# Predictions of a model fitted to DFT for real and hypothetical materials

ML-r2SCAN+rVV10 run on Te2O3F2 (P-1), (1-10) surface finished: surface energy = 0.42 J/m2